| Crystal | Method | Remark | Density [g/cc] |
|---|---|---|---|
| amorphous Si23.9La11.3O64.8 | ML-r2SCAN+rVV10 | a learned potential made the glass | 3.81 |
| amorphous Al20.5Si14.1Hf3.4O54.6N7.4 | ML-r2SCAN+rVV10 | a learned potential made the glass | 3.56 |